Surrogate-model predictions

Crystal  Functional  Remark  Result
PrHg(100) (Pm-3m)/InP(110) (F-43m) junction  ML-predicted r²SCAN+rVV10  this method failed a lab check: work of separation  work of separation per unit area 2.09 J m⁻²
Gd<sub>2</sub>BiO<sub>2</sub>(101) (I4/mmm)/CuSe<sub>2</sub>(010) (Pnnm) junction  ML-predicted r²SCAN+rVV10  -  work of separation per unit area 1.32 J m⁻²
BaTiO<sub>3</sub>(010) (Amm2)/GaP(110) (F-43m) junction  ML-predicted r²SCAN+rVV10  -  work of separation per unit area 1.28 J m⁻²
Pt<sub>2</sub>B(0001) (P6<sub>3</sub>/mmc)/PdHg(101) (P4/mmm) junction  ML-predicted r²SCAN+rVV10  -  work of separation per unit area 3.06 J m⁻²
Ti<sub>2</sub>GaC(0001) (P6<sub>3</sub>/mmc)/Mg<sub>2</sub>Si(111) (Fm-3m) junction  ML-predicted r²SCAN+rVV10  this method failed a lab check: work of separation  work of separation per unit area 2.3 J m⁻²
MgPd(110) (Pm-3m)/CoSb<sub>3</sub>(110) (Im-3) junction  ML-predicted r²SCAN+rVV10  this method failed a lab check: work of separation  work of separation per unit area 1.91 J m⁻²
V(110) bonded to KCl(110)  ML-predicted r²SCAN+rVV10  this method failed a lab check: a work of adhesion's change between two substrates  interface separation energy 0.61 J m⁻²
SrAg<sub>5</sub>(10-10) (P6/mmm)/YSi<sub>2</sub>(103) (I4<sub>1</sub>/amd) junction  ML-predicted r²SCAN+rVV10  -  work of separation per unit area 1.47 J m⁻²
ThN(100) (Fm-3m)/Ti<sub>3</sub>O(0001) (P-31c) junction  ML-predicted r²SCAN+rVV10  -  work of separation per unit area 2.74 J m⁻²
Pm-3m TbHg(111) on Fm-3m K2O(111)  ML-predicted r²SCAN+rVV10  this method failed a lab check: work of separation  work of separation per unit area 1.2 J m⁻²
P4/nmm WO3(001) on P63mc GaN(11-20)  ML-predicted r²SCAN+rVV10  -  work of separation per unit area 0.8 J m⁻²
I4/mmm WSi2(001) on P42/mnm ZnSb2O6(100)  ML-predicted r²SCAN+rVV10  this method failed a lab check: work of separation  work of separation per unit area 2.84 J m⁻²
Cmcm SrSn(001) on Cmcm InI(001)  ML-predicted r²SCAN+rVV10  this method failed a lab check: work of separation  work of separation per unit area 0.98 J m⁻²
I4/mmm ZrH2(101) on Pmc21 AlGaN2(100) [wurtzite (11-20)]  ML-predicted r²SCAN+rVV10  this method failed a lab check: work of separation  work of separation per unit area 1.71 J m⁻²
I4/mcm CuAl2(110) on P63/mmc SrCuAs(0001)  ML-predicted r²SCAN+rVV10  this method failed a lab check: work of separation  work of separation per unit area 0.99 J m⁻²
CuAu(101) bonded to LaPO<sub>4</sub>(001)  ML-predicted r²SCAN+rVV10  this method failed a lab check: a work of adhesion's change between two substrates  interface separation energy 0.7 J m⁻²